Estimated by a model fitted to DFT

{"formula": "Im-3m Li(110) on Pnma Rb2ZnCl4(001)", "xc": "surrogate r2SCAN+rVV10", "remark": "this method failed a lab check: work of separation", "work of separation W_sep [J/m²]": 0.3}
{"formula": "tetragonal titanium aluminide (110) with an A15 Nb3Au (100) overlayer", "xc": "surrogate r2SCAN+rVV10", "work of separation W_sep [J/m²]": 3.5}
{"formula": "1T-PtTe2 (0001) with a cubic scandium antimonide (100) overlayer", "xc": "surrogate r2SCAN+rVV10", "work of separation W_sep [J/m²]": 0.5}
{"formula": "tetragonal Zr2Ni (110) with a L12 VIr3 (100) overlayer", "xc": "surrogate r2SCAN+rVV10", "work of separation W_sep [J/m²]": 5.5}